# Machine-learning estimates for known or invented materials

compound, space group, method, remark, result
hexagonal GaMgN3Pb2, "P63mc, hexagonal", ML-DFT-r2SCAN, -, shear modulus 30.5 GPa
CaSnO3/LaAlO3 on KTaO3(001), -, an ML model of a dielectric-dependent hybrid + SOC, this method failed a lab check, valence-band edge of CaSnO3 above that of LaAlO3 -0.86 eV